Please note that all values here are machine-learned estimates of the indicated method's results, not actual calculations or measurements. Some random noise has been added.

When an interstitial Pd atom where Li meets Si(100) (remark: an idealized interface) is treated with ML-estimated DFT-r2SCAN, the segregation energy (minimum dopant energy over interface sites minus its energy within the semiconductor) is -2.1 eV.
Estimated interfacial segregation energy for Sn occupying one Si site at the plane of contact between IrSi and Si(110) (remark: an idealized interface) (ML-estimated DFT-r2SCAN): -0.69 eV.
Note that the ML-estimated DFT-r2SCAN best-site segregation energy for substitutional S on the Ge site at the Ge(110) face beneath a layer of ZrNi2Ga (relaxed from COD 1522464) (remark: an idealized interface) is -3.40 eV.
Density functional theory with ML-estimated DFT-r2SCAN puts the best-site segregation energy for Bi on a host lattice site in the interfacial region of GdSi/SiGe(100) (remark: an idealized interface) at about -2.6 eV.
System: Zn occupying one Si site at the junction of Y5Ge3 (Mn5Si3 type) and Si(111) (remark: an idealized interface); functional: ML-estimated DFT-r2SCAN; segregation energy (best interface site versus semiconductor bulk, negative values favour pile-up): about -2.01 eV.
In ML-estimated DFT-r2SCAN, the segregation energy (negative when the best interface site is more stable than a site inside the semiconductor) associated with a single F interstitial at the plane of contact between TiPt3 and Ge(100) (remark: an idealized interface) is -0.2 eV.
What does ML-estimated DFT-r2SCAN give for the segregation energy (final minus initial energy as the dopant leaves the semiconductor interior for the best interface site) of interstitial W at the interface that Si(111) forms with YTe (remark: an idealized interface)? -1.33 eV.
